Values estimated by a neural network for known or invented materials (not first-principles results).

We ran ML-r2SCAN+rVV10 on BN (110) (F-43m) grown on CsH (100) (Fm-3m), fit 3 (remark: this method failed a lab check) and found that its W_sep is 0.31 J m-2.
We ran ML-r2SCAN+rVV10 on CuAl2 (101) (I4/mcm) grown on Pt2Si (101) (I4/mmm) (remark: this method failed a lab check) and found that its W_sep is 2.94 J m-2.
When MgSe (100) (Fm-3m) grown on Ti2AlC (0001) (P63/mmc) is calculated with ML-r2SCAN+rVV10 (remark: this method failed a lab check), the W_sep is 2.20 J m-2.
When P213 RhSi(110) on F-43m ThNiSn(110), fit 2 is calculated with ML-r2SCAN+rVV10 (remark: this method failed a lab check), the W_sep is 2.84 J m-2.
When Pnma Ir2Si(010) on R-3m SrCN2(01-12) is calculated with ML-r2SCAN+rVV10 (remark: this method failed a lab check), the W_sep is 1.13 J m-2.
When I41/amd BaCu2O2(001) on I4/mmm BaO2(001) is calculated with ML-r2SCAN+rVV10 (remark: this method failed a lab check), the W_sep is 0.90 J m-2.
We ran ML-r2SCAN+rVV10 on GeTe (111) (Fm-3m) grown on BP (110) (F-43m) (remark: this method failed a lab check) and found that its W_sep is 1.01 J m-2.
When Cu3VS4 (110) (P-43m) grown on Si (110) (Fd-3m), fit 2 is calculated with ML-r2SCAN+rVV10 (remark: this method failed a lab check), the W_sep is 1.27 J m-2.
We ran ML-r2SCAN+rVV10 on Cmcm LaRh(010) on Pm-3m Mg3NF3(100) (remark: this method failed a lab check) and found that its W_sep is 0.86 J m-2.
When AgAlS2 (110) (I-42d) grown on AlSb (110) (F-43m) is calculated with ML-r2SCAN+rVV10 (remark: this method failed a lab check), the W_sep is 0.65 J m-2.
When P-4m2 InGaP2(001) [zincblende (100)] on P63/mmc BN(0001) is calculated with ML-r2SCAN+rVV10 (remark: this method failed a lab check), the W_sep is 0.34 J m-2.
When ZnGa2O4 (110) (Fd-3m) grown on Bi2O2Se (103) (I4/mmm) is calculated with ML-r2SCAN+rVV10 (remark: this method failed a lab check), the W_sep is 1.23 J m-2.